Values estimated by a neural network for real and hypothetical materials (not calculations)

With ML-RPBE, we obtain for the (110) surface of Zn6Ge5 (C2/c) a surface energy σ of 0.43 J/m2.